Surrogate-model predictions

compound & method & remark & W$_{sep}$ [J m⁻²] \\
\hline
rhombohedral Ni$_{3}$C(01-12)/cubic AlAs(110) junction & ML-estimated r2SCAN+rVV10 & this method failed a lab check: work of separation & 2.69 \\
β-Ta$_{2}$N(0001)/bcc Na(111) junction & ML-estimated r2SCAN+rVV10 & - & 1.79 \\
cubic Ti$_{2}$C(111)/hexagonal Ba$_{4}$Ta$_{2}$O$_{9}$(0001) junction & ML-estimated r2SCAN+rVV10 & this method failed a lab check: work of separation & 0.76 \\
orthorhombic Ag$_{3}$Sn(100)/trigonal CaZn$_{2}$P$_{2}$(0001) junction & ML-estimated r2SCAN+rVV10 & this method failed a lab check: work of separation & 0.93 \\
fcc Au(100)/α-CdP$_{2}$(100) junction & ML-estimated r2SCAN+rVV10 & this method failed a lab check: work of separation & 1.44 \\
delafossite PtCoO$_{2}$(11-20)/bcc Mo(110) junction & ML-estimated r2SCAN+rVV10 & - & 3.96 \\
Pm-3m PrHg(111) on F-43m CdTe(111)B & ML-estimated r2SCAN+rVV10 & this method failed a lab check: work of separation & 1.77 \\
fcc Cu(100)/cubic RbGeI$_{3}$(100) junction & ML-estimated r2SCAN+rVV10 & this method failed a lab check: work of separation & 0.83 \\
tetragonal VNi$_{3}$(112)/rhombohedral YOF(0001) junction & ML-estimated r2SCAN+rVV10 & this method failed a lab check: work of separation & 0.74 \\
D03 LaMg$_{3}$(100)/tetragonal LaOCl(001) junction & ML-estimated r2SCAN+rVV10 & this method failed a lab check: work of separation & 0.4 \\
P42/nmc ZrO2(001) on I-42d CaGeN2(100) & ML-estimated r2SCAN+rVV10 & - & 1.92 \\
P-3m1 La2O3(0001) on Fm-3m BaF2(111) & ML-estimated r2SCAN+rVV10 & - & 0.51 \\
orthorhombic RuB$_{2}$(100)/orthorhombic BaAg$_{2}$(011) junction & ML-estimated r2SCAN+rVV10 & - & 1.92 \\
trigonal CaCd$_{2}$Sb$_{2}$(0001)/trigonal CaMg$_{2}$Bi$_{2}$(0001) junction & ML-estimated r2SCAN+rVV10 & - & 1.19 \\
Rh(001)/B-terminated aluminium diboride-structured MgB$_{2}$(0001) interface & ML-estimated r2SCAN+rVV10 & this method has passed no lab check, and failed one on pairs that react & 5.62 \\
rhombohedral Sb(0001)/antifluorite Li$_{2}$O(111) junction & ML-estimated r2SCAN+rVV10 & this method failed a lab check: work of separation & 0.29 \\